Estimates, from a fitted model

# ML-estimated band gap [electron volts]; ML-estimated ΔH_f [eV atom⁻¹]
Ca2BIN2: 4.0 -1.47
Cs2IrBr6: 1.4 -1.19
Ir0.6164Al0.0536Se2: 0.9 -0.40
SrNd2Te4: 1.4 -1.74
Ba2Li4SnGe2Se9: 2.0 -1.18
Ag2F7MnP0.25Sc0.75: 4.4 -2.63
ZnCu2PbS4: 1.2 -0.49
CuPSe: 1.0 -0.19
Tb2Zn0.52Cu0.48Se4: 1.7 -1.67
YBS3 (#33): 2.9 -1.46
Zn2CrO5: 2.3 -1.72
Ir0.67Se1.85O0.15: 0.71 -0.41
Pb0.89Sr0.11Se: 0.46 -0.65
Ba3Se1.2S2.8I2: 2.4 -1.81
CsAl0.1Mo1.9O6: 2.7 -2.13
CuI2: 1.5 -0.23